Learned estimates of DFT results for possibly hypothetical materials (not calculations).

1. LaSbZn6 (P4/mmm): ML-r²SCAN resistivity times mean free path along best axis 18 ×10⁻¹⁶ Ω m²
2. CaSnW<sub>2</sub>O<sub>6</sub> (P4/nmm): ML-r²SCAN formation energy with spin-orbit coupling -2.1 eV/atom